Output of a DFT surrogate for possibly hypothetical materials.

Compound & Space group & Case & Functional & Formation energy of a pair of neighbouring anti-site defects [eV] \\
\hline
Ge3Sc29Si10 & I4/mmm & paired Si-on-Sc and Sc-on-Si antisites, charge: 0 & ML-r2SCAN & 2.15 \\
Ga4P4SZn & R3m & paired Ga-on-S and S-on-Ga antisites, charge: 0 & ML-r2SCAN+rVV10 & 3.73 \\
gallium monosulfide & C2/m & paired Ga-on-S and S-on-Ga antisites, charge: 0 & ML-r2SCAN+rVV10 & 3.99 \\
Mg4Pt15Ag & P4/mmm & Mg and Ag on each other's sites, charge: 0 & ML-r2SCAN & -0.16 \\
GeMn11Si2Sn2 & Pm-3m & paired Sn-on-Mn and Mn-on-Sn antisites, charge: 0 & ML-r2SCAN & 1.04 \\
Y3RuSb4 & P-3m1 & Ru and Sb on each other's sites, charge: 0 & ML-r2SCAN & 2.77 \\
CuSe4SnZn2 & I-42m & paired Cu-on-Zn and Zn-on-Cu antisites, charge: 0 & ML-r2SCAN & -0.14 \\
AgAs2Sc & Pnma & paired Ag-on-As and As-on-Ag antisites, charge: 0 & ML-r2SCAN & 1.82 \\
Al2BLa & P6222 & paired B-on-Al and Al-on-B antisites, charge: 0 & ML-r2SCAN & 2.28 \\
BiCuZr & Imm2 & paired Cu-on-Zr and Zr-on-Cu antisites, charge: 0 & ML-r2SCAN & 2.08 \\
Er2Si & I4/mcm & Si and Er on each other's sites, charge: 0 & ML-r2SCAN & 4.89 \\
RhY2 & I4/mmm & paired Rh-on-Y and Y-on-Rh antisites, charge: 0 & ML-r2SCAN & 3.89 \\